Estimates from a network trained on simulations for possibly hypothetical materials (not first-principles results):

ML-r²SCAN run on tetragonal ZrIr₂Cd [P4/mmm] finished: elastic constant (C12) = 150 GPa
ML-r²SCAN run on monoclinic TlPdF₃ [P2₁/m] finished: elastic constant (C12) = 26 GPa
ML-r2SCAN+U run on hexagonal SrMnGeO₅ [P6₃/mmc] finished: elastic constant (C12) = 107 GPa
ML-r2SCAN+rVV10 run on cubic KBiTeS [F4̄3m] finished: elastic constant (C12) = 24 GPa
ML-r²SCAN run on tetragonal BaSrV₂O₆ [P4/mmm] finished: elastic constant (C12) = 115 GPa
ML-r²SCAN run on Mg6Ni5 [Immm] finished: elastic constant (C12) = 58 GPa
ML-r²SCAN run on tetragonal Gd₂FeIr₄Sb₃ [P4̄m2] finished: elastic constant (C12) = 119 GPa
ML-r²SCAN run on tetragonal Ca₄ScPd₅ [P4/mmm] finished: elastic constant (C12) = 51 GPa
ML-r²SCAN run on orthorhombic YPdSn [Pnma] finished: elastic constant (C12) = 59 GPa
ML-r²SCAN run on monoclinic EuDy₂Ga₃O₉ [P2₁/c] finished: elastic constant (C12) = 123 GPa
ML-r²SCAN run on rhombohedral BaGaON [R3m] finished: elastic constant (C12) = 69 GPa
ML-r²SCAN run on monoclinic PdIr₄Zn [C2/m] finished: elastic constant (C12) = 201 GPa
ML-r²SCAN run on monoclinic YAsO₃ [C2/c] finished: elastic constant (C12) = 47 GPa
ML-r2SCAN+U run on monoclinic Pb₂MnO₃ [C2/c] finished: elastic constant (C12) = 26 GPa
ML-r²SCAN run on Sc8V4Si3As3Se6 [Pc] finished: elastic constant (C12) = 50 GPa
ML-r²SCAN run on tetragonal Ni₄CuAg₄ [I4/mmm] finished: elastic constant (C12) = 78 GPa
ML-r²SCAN run on rhombohedral TiZr₃Ru₄ [R3̄m] finished: elastic constant (C12) = 121 GPa
ML-r2SCAN+rVV10 run on tetragonal K₃NbCr₃S₈ [P4̄2₁m] finished: elastic constant (C12) = 26 GPa
ML-r²SCAN run on orthorhombic LiSmGeO₄ [Pnma] finished: elastic constant (C12) = 60 GPa
ML-r2SCAN+U run on CaMg6VO8 [P4/mmm] finished: elastic constant (C12) = 87 GPa
ML-r²SCAN run on tetragonal Ti₄Fe₄Si₇ [I4/mmm] finished: elastic constant (C12) = 95 GPa
ML-r²SCAN run on cubic Eu₂GeO₅ [I2₁3] finished: elastic constant (C12) = 75 GPa
ML-r²SCAN run on tetragonal BaRh₂B₂Se [I4/mmm] finished: elastic constant (C12) = 100 GPa
ML-r²SCAN run on orthorhombic V₁₂Ga₃Si [Pmmm] finished: elastic constant (C12) = 112 GPa
ML-r²SCAN run on Ir7Ti [Fm-3m] finished: elastic constant (C12) = 231 GPa
ML-r²SCAN run on triclinic Sr₅AlV₃Sn₂ [P1] finished: elastic constant (C12) = 21 GPa
ML-r2SCAN+rVV10 run on hexagonal Sr₃CrS₅ [P6₃/mcm] finished: elastic constant (C12) = 36 GPa
ML-r²SCAN run on tetragonal SrPtPdMg₂ [P4/nmm] finished: elastic constant (C12) = 44 GPa
ML-r²SCAN run on BaTa2Fe9Tc2Rh6 [Pm] finished: elastic constant (C12) = 108 GPa
ML-r²SCAN run on tetragonal SnZr₂Zn₅ [I4/mmm] finished: elastic constant (C12) = 67 GPa
ML-r²SCAN run on trigonal Nb₃C₂HS [P3̄m1] finished: elastic constant (C12) = 104 GPa
ML-r2SCAN+U run on tetragonal TlAlTiSiO₆ [I4₁/a] finished: elastic constant (C12) = 54 GPa